{"compound": "amorphous Ti45Si35Te20", "method": "ML-r2SCAN+rVV10", "remark": "a learned potential made the glass", "mass density (ρ) [g/cm³]": 4.64}
{"compound": "amorphous Sb46Ag5S49", "method": "ML-r2SCAN+rVV10", "remark": "a learned potential made the glass", "mass density (ρ) [g/cm³]": 4.59}
{"compound": "glassy Te₈₅Ge₈Sb₇", "method": "ML-r2SCAN+rVV10", "remark": "a learned potential made the glass", "mass density (ρ) [g/cm³]": 5.69}
{"compound": "glassy Hf₀.₇₂Ba₀.₂₈O₀.₈₂N₀.₆", "method": "ML-r2SCAN+rVV10", "remark": "a learned potential made the glass", "mass density (ρ) [g/cm³]": 8.19}
{"compound": "amorphous Ge18Se57S25", "method": "ML-r2SCAN+rVV10", "remark": "a learned potential made the glass", "mass density (ρ) [g/cm³]": 3.65}
{"compound": "amorphous Si57Mg38Al5 oxide", "method": "ML-r2SCAN+rVV10", "remark": "a learned potential made the glass", "mass density (ρ) [g/cm³]": 2.65}
{"compound": "a-Co₆₇B₂₂W₁₁", "method": "ML-DFT (r2SCAN)", "remark": "a learned potential made the glass", "mass density (ρ) [g/cm³]": 10.19}
{"compound": "glassy Se₆₁S₁₇Sb₁₂Ge₁₀", "method": "ML-r2SCAN+rVV10", "remark": "a learned potential made the glass", "mass density (ρ) [g/cm³]": 4.19}
{"compound": "glassy Ag₃₇Al₃₅Se₂₈", "method": "ML-r2SCAN+rVV10", "remark": "a learned potential made the glass", "mass density (ρ) [g/cm³]": 5.65}
{"compound": "glassy Ga₂O₃-Al₂O₃ (28 mol% Al₂O₃, balance Ga₂O₃)", "method": "ML-r2SCAN+rVV10", "remark": "a learned potential made the glass", "mass density (ρ) [g/cm³]": 4.70}
{"compound": "glassy Al₂O₃-ZrO₂-TeO₂ (molar ratio 34.2:36.2:29.5)", "method": "ML-r2SCAN+rVV10", "remark": "a learned potential made the glass", "mass density (ρ) [g/cm³]": 4.50}
{"compound": "glassy B₂O₃-SiO₂-K₂O (molar ratio 40.5:41.3:18.3)", "method": "ML-r2SCAN+rVV10", "remark": "a learned potential made the glass", "mass density (ρ) [g/cm³]": 2.10}
{"compound": "amorphous As62Si13Se25", "method": "ML-r2SCAN+rVV10", "remark": "a learned potential made the glass", "mass density (ρ) [g/cm³]": 4.20}
{"compound": "glassy Ge₃₉Si₂₇Se₂₀Te₁₄", "method": "ML-r2SCAN+rVV10", "remark": "a learned potential made the glass", "mass density (ρ) [g/cm³]": 4.44}
{"compound": "amorphous Ga57Si43 oxide", "method": "ML-r2SCAN+rVV10", "remark": "a learned potential made the glass", "mass density (ρ) [g/cm³]": 3.63}
{"compound": "glassy As₄₅Se₃₆Si₁₉", "method": "ML-r2SCAN+rVV10", "remark": "a learned potential made the glass", "mass density (ρ) [g/cm³]": 3.92}